Estimated by a model fitted to DFT

hexagonal GaN, S on N's site next to interstitial Be
functional: ML-predicted HSE06
fixed-charge binding energy (q = +1): -0.38 eV

diamond, Si on C's site next to interstitial F
functional: ML-estimated HSE06
binding energy (attraction positive) for Si_C(0) + F_i(-1) + h⁺ → Si_C–F_i(0): 0.55 eV